These calculated values have been blurred a little, so none is exact.

The table lists the approximate DFT-r2SCAN energy of an interstitial in Si0.25Ge0.75 away from the interface, relative to the main interface site for H_i at the Ge/Si0.25Ge0.75(001) heterointerface (1.59·10¹⁴ at./cm²) (remark: the alloy is an ordered stand-in) as about -0.1 eV.
Turning to C replacing N at the interface between Al0.25Ga0.75N and the GaN(0001) substrate (2.85·10¹⁴ at./cm²), the approximate DFT-r2SCAN E(N site, 6th atomic layer of GaN) − E(main interface site) amounts to about -0.02 eV.
Approximate DFT-HSE06 puts the ΔE (main interface site → interstitial site in Si interior) for H as an interstitial at the interface of Ge on Si(110) (1.59×10¹⁴ per cm²) at 0.0 eV.
For the Si0.5Ge0.5/Ge(001) heterojunction with an interfacial Ge or Si atom replaced by As (1.55·10¹⁴ at./cm²) (remark: the alloy is an ordered stand-in), the approximate DFT-r2SCAN substitutional impurity energy on the germanium site in the bulk region of Si0.5Ge0.5, referenced to the principal interface site is about -0.1 eV.
Checked the approximate DFT-r2SCAN relative energy (substituting for Ga in atomic layer 3 of GaN, vs. main interface site) for Al substituting for Ga or In at the In0.25Ga0.75N/GaN(0001) interface (2.85·10¹⁴ at./cm²) and got about 0.05 eV.
The approximate DFT-HSE06 number for the ΔE vs. main interface site (Ge site, atomic layer 1 of Ge) of Al substituting for Ge or Si at the interface of Ge grown on Si0.25Ge0.75(001) (1.59·10¹⁴ at./cm²) (remark: the alloy is an ordered stand-in) is about 0.1 eV.
The short answer is that the approximate DFT-r2SCAN substitutional impurity energy on the phosphorus site in the bulk region of In0.5Al0.5P, referenced to the principal interface site for Bi replacing P at the interface between In0.5Al0.5P and the In0.5Ga0.5P(001) substrate (1.55·10¹⁴ at./cm²) is about 0.2 eV.
System: B_Ge or B_Si at the Si0.5Ge0.5/Si(111) interface (1.95·10¹⁴ at./cm²) (remark: the alloy is an ordered stand-in); functional: approximate DFT-r2SCAN; substitutional impurity energy on the germanium site in the bulk region of Si0.5Ge0.5, referenced to the principal interface site: about 0.0 eV.
Here the ΔE (main interface site → interstitial site in Ge interior) for interstitial H at the Ge/Si(110) interface (1.59·10¹⁴ at./cm²) is given by approximate DFT-r2SCAN as 0.1 eV.
Within approximate DFT-r2SCAN, the energy change on moving the impurity from the main interface site to the Si site in the first atomic layer of Si0.5Ge0.5 for Ga_Ge or Ga_Si at the Si0.5Ge0.5/Si(111) interface (1.95·10¹⁴ at./cm²) (remark: the alloy is an ordered stand-in) comes to 0.0 eV.
Approximate DFT-HSE06 | N in place of Si at the interface of GaP on Si(001) (1.69×10¹⁴ per cm²) (remark: another sort of site lies lower) | interfacial interstitial energy relative to the main interface site | -0.3 eV
Estimated ΔE vs. main interface site (Ge site, atomic layer 1 of Ge) for As in place of Ge or Si at the interface of Si0.5Ge0.5 on Ge(001) (1.55×10¹⁴ per cm²) (remark: the alloy is an ordered stand-in) (approximate DFT-r2SCAN): 0.1 eV.
For a system consisting of Fe substituting for Al, Ga or In at the In0.5Al0.5P/In0.5Ga0.5P(001) interface (1.55·10¹⁴ at./cm²), the approximate DFT-r2SCAN energy change on moving the impurity from the main interface site to the gallium site in the eighth atomic layer of In0.5Ga0.5P is about 0.00 eV.
In approximate DFT-HSE06, the substitutional impurity energy on the silicon site in the bulk region of Si0.75Ge0.25, referenced to the principal interface site associated with B_Ge or B_Si at the Si0.75Ge0.25/Si(001) interface (1.69·10¹⁴ at./cm²) (remark: the alloy is an ordered stand-in) is about 0.0 eV.
Approximate DFT-r2SCAN puts the energy on the substitutional site in the interior of Si relative to the main interface site for N in place of Ge or Si at the interface of Si0.5Ge0.5 on Si(111) (1.95×10¹⁴ per cm²) (remark: another sort of site lies lower; the alloy is an ordered stand-in) at 0.22 eV.
In the approximate DFT-HSE06 description of Sb in place of As or P at the interface of In0.5Ga0.5P on GaAs(001) (1.56×10¹⁴ per cm²), the substitutional impurity energy on the phosphorus site in the bulk region of In0.5Ga0.5P, referenced to the principal interface site is about 0.12 eV.
The value we adopt for the approximate DFT-r2SCAN substitutional impurity energy on the gallium site in the bulk region of In0.5Ga0.5As, referenced to the principal interface site of Sc substituting for Al, Ga or In at the In0.5Al0.5As/In0.5Ga0.5As(001) interface (1.44·10¹⁴ at./cm²) is 0.03 eV.
